Learned estimates of DFT results for known or invented materials:

When MoSc deposited on a-HfO₂, with 4.5 interfacial O atoms per nm² is calculated with ML-r2SCAN meta-GGA (remark: a learned potential made the glass; this method failed a lab check), the effective gate work function φm,eff is 3.42 eV. We ran ML-r2SCAN meta-GGA on Mn₃Ti deposited on a-HfO₂ (remark: a learned potential made the glass; this method failed a lab check) and found that its effective gate work function φm,eff is 3.77 eV. When largely disordered Os₃Mg deposited on a-ZrO₂ is calculated with ML-r2SCAN meta-GGA (remark: a learned potential made the glass; this method failed a lab check), the effective gate work function φm,eff is 4.06 eV. We ran ML-r2SCAN meta-GGA on Pb3Be on amorphous Al2O3 (remark: a learned potential made the glass; this method failed a lab check) and found that its effective gate work function φm,eff is 3.93 eV. When crystalline WC deposited on a-HfSiO₄ is calculated with ML-r2SCAN meta-GGA (remark: a learned potential made the glass; this method failed a lab check), the effective gate work function φm,eff is 4.52 eV. When Pt₃Cr deposited on a-ZrO₂ is calculated with ML-r2SCAN meta-GGA (remark: a learned potential made the glass; this method failed a lab check), the effective gate work function φm,eff is 4.81 eV. We ran ML-r2SCAN meta-GGA on Re₃Zr deposited on a-HfO₂, with 4.5 interfacial O atoms per nm² (remark: a learned potential made the glass; this method failed a lab check) and found that its effective gate work function φm,eff is 4.05 eV. When Ru₃Cr deposited on a-Al₂O₃ is calculated with ML-r2SCAN meta-GGA (remark: a learned potential made the glass; this method failed a lab check), the effective gate work function φm,eff is 4.42 eV. When crystalline PdW deposited on a-HfO₂ is calculated with ML-r2SCAN meta-GGA (remark: a learned potential made the glass; this method failed a lab check), the effective gate work function φm,eff is 4.32 eV. When largely disordered LaMo deposited on a-ZrO₂, with 4.5 interfacial O atoms per nm² is calculated with ML-r2SCAN meta-GGA (remark: a learned potential made the glass; this method failed a lab check), the effective gate work function φm,eff is 3.41 eV. We ran ML-r2SCAN meta-GGA on crystalline Hf₃Au deposited on a-HfO₂ (remark: a learned potential made the glass; this method failed a lab check) and found that its effective gate work function φm,eff is 3.54 eV. We ran ML-r2SCAN meta-GGA on Y₃Al deposited on a-Al₂O₃ (remark: a learned potential made the glass; this method failed a lab check) and found that its effective gate work function φm,eff is 3.40 eV. When AgOs deposited on a-HfO₂ is calculated with ML-r2SCAN meta-GGA (remark: a learned potential made the glass; this method failed a lab check), the effective gate work function φm,eff is 4.00 eV. When crystalline V3Hf on amorphous Al2O3 with 2 O/nm² between them is calculated with ML-r2SCAN meta-GGA (remark: a learned potential made the glass; this method failed a lab check), the effective gate work function φm,eff is 3.56 eV. When crystalline NbBa deposited on a-ZrO₂ is calculated with ML-r2SCAN meta-GGA (remark: a learned potential made the glass; this method failed a lab check), the effective gate work function φm,eff is 3.48 eV. When crystalline Nb₃YN₄ deposited on a-Al₂O₃, with 4.5 interfacial O atoms per nm² is calculated with ML-r2SCAN meta-GGA (remark: a learned potential made the glass; this method failed a lab check), the effective gate work function φm,eff is 4.86 eV. We ran ML-r2SCAN meta-GGA on crystalline WAlC2 on amorphous ZrO2 (remark: a learned potential made the glass; this method failed a lab check) and found that its effective gate work function φm,eff is 4.28 eV. When crystalline IrLa on amorphous HfSiO4 is calculated with ML-r2SCAN meta-GGA (remark: a learned potential made the glass; this method failed a lab check), the effective gate work function φm,eff is 3.70 eV. We ran ML-r2SCAN meta-GGA on WSi on amorphous HfO2 (remark: a learned potential made the glass; this method failed a lab check) and found that its effective gate work function φm,eff is 4.00 eV. We ran ML-r2SCAN meta-GGA on crystalline TaVC₂ deposited on a-Al₂O₃ (remark: a learned potential made the glass; this method failed a lab check) and found that its effective gate work function φm,eff is 4.12 eV. We ran ML-r2SCAN meta-GGA on MnHf deposited on a-SiO₂ (remark: a learned potential made the glass; this method failed a lab check) and found that its effective gate work function φm,eff is 3.70 eV. When largely disordered SrZr deposited on a-HfO₂ is calculated with ML-r2SCAN meta-GGA (remark: a learned potential made the glass; this method failed a lab check), the effective gate work function φm,eff is 3.29 eV. We ran ML-r2SCAN meta-GGA on Ag₃Zr deposited on a-Al₂O₃ (remark: a learned potential made the glass; this method failed a lab check) and found that its effective gate work function φm,eff is 3.94 eV. When largely disordered ReTl deposited on a-HfO₂ is calculated with ML-r2SCAN meta-GGA (remark: a learned potential made the glass; this method failed a lab check), the effective gate work function φm,eff is 4.07 eV.